Estimated by a model fitted to DFT

| Compound | Theory | Remark | Work of separation (WoS) [J/m2] |
|---|---|---|---|
| I4/mmm Ba2ZrO4(001) on Fd-3m ZnGa2O4(100) | ML-estimated r2SCAN+rVV10 | - | 1.64 |
| P4132 Mo3Al2C(100) on F-43m LiZnN(100) | ML-estimated r2SCAN+rVV10 | this method failed a lab check: work of separation | 2.91 |